Task: estimate the ML-r2SCAN result for TiPdPt2 (space group I4/mmm).
Answer: electronic density of states N(E_F) with SO coupling 0.54 per eV per atom

Task: estimate the ML-r2SCAN result for Rh2NiSb (space group No. 225).
Answer: electronic density of states N(E_F) with SO coupling 0.8 per eV per atom